ML-r²SCAN predicts that tetragonal Cu3 H4 N6 Na3 (space group P422, No. 89) has an estimated VBM–CBM gap of 1.00 eV.
ML-r²SCAN gives a (010) slab of triclinic triiron tetraselenide (Fe$_{3}$Se$_{4}$) (space group P$\bar{1}$, No. 2) a surface energy σ of 0.19 J/m^2.
ML-r²SCAN+rVV10 gives Ni (001) bonded to MoC (10$\bar{1}$1) (tungsten carbide structure) (remark: this method failed a lab check) a work of separation of 4.34 J/m^2.
ML-r²SCAN gives monoclinic Ca2 F8 Sr1 Zn1 (space group P2/m, No. 10) a formation energy from the elements of -3.72 eV atom⁻¹.
ML-r²SCAN gives a (112) slab of tetragonal B2 C1 Ir2 Y1 (space group I4/mmm, No. 139) a work function φ of 4.51 eV.
ML-r²SCAN with HSE06 band edges predicts that the H$_{\mathrm{i}}$ defect in orthorhombic barium metagermanate (BaGeO$_{3}$) (space group Pbcn, No. 60) (at the chemical potential limit most favorable to the defect) (remark: further charges may be stable) has a ΔH$_{f}$ (E$_{F}$ = E$_{VBM}$ + E$_{g}$/2) of 0.40 eV.
ML-r²SCAN+rVV10 predicts that monoclinic N2 S1 Te2 Y4 (space group C2/m, No. 12) (remark: without LO-TO splitting) has a highest phonon wavenumber at q = 0 (without LO–TO splitting) of 639 cm^-1.
ML-r²SCAN+rVV10 predicts that the (100) surface of Rb2KYCl6 (space group P21/c) has a surface energy σ of 0.28 J/m^2.